Compound, Method, Remark, Result
junction between HgxMg1−xTe (x = 0.25) and CdSe on a (001) CdTe substrate, ML-HSE06 + SOC, this method failed a lab check, VBO (Hg0.25Mg0.75Te − CdSe) 0.15 eV
junction between Al0.875Ga0.125As0.4375P0.5625 and In0.5Ga0.5As0.0625P0.9375 on a (001) AlAs0.875Sb0.125 substrate, ML-HSE06 + SOC, this method failed a lab check, VBO (Al0.875Ga0.125As0.4375P0.5625 − In0.5Ga0.5As0.0625P0.9375) -0.20 eV